Surrogate-model predictions (not first-principles results)

Calculations on tetragonal SrNi<sub>4</sub>Au<sub>8</sub> in I4/mmm with ML-DFT-r2SCAN yield a plasma frequency of 3.82 eV.